Estimates from a network trained on simulations for real and hypothetical materials (not calculations).

Formula	Symmetry	System	Theory	Remark	Result
glassy Ti0.42Ge0.36In0.16Si0.06O1.92	-	-	ML-r²SCAN+rVV10	a learned potential made the glass	Young's modulus of elasticity 88 GPa
Au2S4SiZn	Pmn21, #31	Au_i diffusion, ion charge: 1, path: the easiest	ML-HSE06 on a learned potential's paths	-	barrier height for migration 0.21 eV
glassy Si0.56Zr0.44O2	-	-	ML-DFT-r2SCAN	a learned potential made the glass	ε(0) 9.3
B8Pb2Sc2Zr3	P-6m2, #187	-	ML-DFT-r2SCAN	-	E_form -0.85 eV/atom
glassy silicon aluminum calcium boron oxynitride (Al/(Si+Al+Ca+B) = 0.12, Ca/(Si+Al+Ca+B) = 0.12, B/(Si+Al+Ca+B) = 0.06, N/(N+O) = 0.91)	-	-	ML-r²SCAN+rVV10	a learned potential made the glass	mass density ρm 2.96 g/cc
YTaO4(010) with an Ag(111) overlayer	-	-	ML-r²SCAN+rVV10	this method failed a lab check	interface separation energy 0.52 J m-2
Al0.1875Ga0.8125N/In0.125Al0.5Ga0.375N on GaN(0001)	-	-	ML-HSE06 + SOC	this method failed a lab check	conduction-band edge of In0.125Al0.5Ga0.375N above that of Al0.1875Ga0.8125N -0.04 eV
AgLaPt2Zn18	Cmmm, #65	-	ML-DFT-r2SCAN	-	elastic shear modulus 47.0 GPa
HgMnTe4	P21/c, #14	-	ML-DFT-HSE06	-	predicted band gap Eg 0.91 eV
monolayer WSi2N4 contacted by PdTe2	-	-	ML-r²SCAN+rVV10 with HSE06 band edges	this method failed a lab check	n-type barrier height 1.73 eV
amorphous SiO2/HfO2 with an oxide layer of 50% Sr and 50% U	-	-	ML-DFT-r2SCAN	a learned potential made the glass; this method failed a lab check; the HfO2 is largely crystalline	gate threshold voltage shift -0.481 V
amorphous 44.9B$_2$O$_3$–18.8HfO$_2$–17.4TiO$_2$–18.8TeO$_2$ (mol%)	-	-	ML-r²SCAN+rVV10	a learned potential made the glass	mass density ρm 3.88 g/cc
HfSi(210)/InP(111)B interface	-	-	ML-r²SCAN+rVV10 with HSE06 band edges	this method failed a lab check	n-type barrier height 0.58 eV
B6Hf2O18Sr3Ti	Cm, #8	-	ML-DD-RSH-CAM with spin-orbit coupling	-	predicted band gap Eg 7.19 eV
MnSb	Pnma	neutral Sb vacancy, Sb-rich	ML-DFT-r2SCAN	-	E_form 1.64 eV
glassy Sr0.47Bi0.36B0.17O1.27	-	-	ML-r²SCAN+rVV10	a learned potential made the glass	Young's modulus of elasticity 41.1 GPa
O3Rb3SV	P21/m, #11	-	ML-DFT-r2SCAN	-	hole mass 11.7 m₀
Cr2GeO11Ti3	P-1, #2	-	ML-DFT-HSE06	-	predicted band gap Eg 3.42 eV
O3SeZn4	Pmn21, #31	-	ML-DFT-r2SCAN	-	E_form -1.39 eV/atom
Ibam SiS2(010) on I-42d MgGeAs2(100)	-	-	ML-r²SCAN+rVV10 with HSE06 band edges	-	valence-band edge of SiS2 above that of MgGeAs2 -2.06 eV
Al32Hg7MoSe24	P1, #1	-	ML-r²SCAN+rVV10	-	elastic shear modulus 22.8 GPa
PtTa3	Cmmm, #65	-	ML-DFT-PBEsol	-	resistivity ρ at 300 K 18.6 micro-ohm cm
TeZn	-	point defect Li_Zn, at the allowed chemical potentials that minimize its formation energy	ML-r²SCAN+rVV10 with HSE06 band edges	further charges may be stable	formation energy (EF = Eg/2) -0.22 eV
Cu3Sn(001)/SrNiF6(11-20)	-	-	ML-r²SCAN+rVV10	this method failed a lab check	work of separation per unit area 1.55 J m-2
ZrRe2N2	Pbcm	(013) surface	ML-DFT-r2SCAN	-	surface formation energy 2.21 J m-2
AsGaSZn	R3m, #160	point defect P_S, at the allowed chemical potentials that minimize its formation energy	ML-r²SCAN with HSE06 band edges	further charges may be stable	formation energy (EF = Eg/2) -0.25 eV
Ag7Hf29La3N4O35	C2/m, #12	-	ML-DFT-r2SCAN	-	resistivity ρ at 300 K 61 micro-ohm cm
ScSi(111)/Sc2O3(100)	-	-	ML-r²SCAN+rVV10	this method failed a lab check	work of separation per unit area 1.47 J m-2
(01-11)-oriented La2PPt2Sb surface	P3m1, #156	-	ML-DFT-r2SCAN	-	NH3 adsorption energy using the regularized-restored SCAN (r²SCAN) functional -0.95 eV
(20-21)-oriented Cl6HfNaTl surface	P-31c, #163	from the bulk band edges	ML-DFT-HSE06	-	ionization potential 7.44 eV
CuO27SrTi8W3	P-1, #2	-	ML-DFT-r2SCAN	-	compression modulus 115 GPa
monolayer MoSSe (S side down) on Ru(0001)	-	-	ML-r²SCAN+rVV10	-	Wad (unrelaxed) 1.68 J m-2